Estimates for ideal, clean interfaces

* Pm-3m SrTiO3(100) on Pm-3m K3OI(100): ML-predicted r²SCAN+rVV10 work of separation W_sep 2.48 J/m^2
* hexagonal Nb₂GaC (0001)/monoclinic Ir₄Si₅ (100) interface: ML-predicted r²SCAN+rVV10 work of separation W_sep 4.06 J/m^2
* cubic LuPd (100)/body-centered cubic K (110) interface: ML-predicted r²SCAN+rVV10 work of separation W_sep 0.99 J/m^2
* Pm-3m Pd3Sn(100) on Cmcm TiSi2(010): ML-predicted r²SCAN+rVV10 work of separation W_sep 4.17 J/m^2
* P-3m1 La2O2S(01-11) on Cmc21 Cs2Se3(010): ML-predicted r²SCAN+rVV10 work of separation W_sep 0.35 J/m^2
* Pa-3 PdSb2(111) on Fm-3m Na2S(111): ML-predicted r²SCAN+rVV10 (remark: this method failed a lab check: work of separation) work of separation W_sep 1.13 J/m^2
* P-3m1 SrMg2Bi2(0001) on Fm-3m Na2S(111): ML-predicted r²SCAN+rVV10 work of separation W_sep 1.04 J/m^2
* Immm Ti3B4(001) on P4/mmm FePt(100): ML-predicted r²SCAN+rVV10 work of separation W_sep 4.28 J/m^2
* cubic FeCo (110)/antifluorite Na₂O (110) interface: ML-predicted r²SCAN+rVV10 (remark: this method failed a lab check: work of separation) work of separation W_sep 1.37 J/m^2
* P63/mmc NbSe2(0001) on P42/ncm AuI(001): ML-predicted r²SCAN+rVV10 (remark: this method failed a lab check: work of separation) work of separation W_sep 0.27 J/m^2
* H-phase Ti₂AlN (0001)/trigonal MgO₂H₂ (0001) interface: ML-predicted r²SCAN+rVV10 (remark: this method failed a lab check: work of separation) work of separation W_sep 0.63 J/m^2
* α-W (111)/trigonal CaZn₂As₂ (101̄1) interface: ML-predicted r²SCAN+rVV10 (remark: this method failed a lab check: work of separation) work of separation W_sep 2.19 J/m^2